ML estimates:

Calculations on MnAl₃C₄ (Cm, #8) with ML-DD-RSH-CAM yield a predicted energy gap of 1.54 eV.

With ML-HSE06, we obtain for KNiUSe₃ (Cmcm, #63) a predicted energy gap of 1.07 eV.

Calculations on CaPd₅Ge₂ (I4/mmm, #139) with ML-HSE06 yield a predicted energy gap of 0.00 eV.

With ML-HSE06, we obtain for TlLaAg2F8 (I422) a predicted energy gap of 2.39 eV.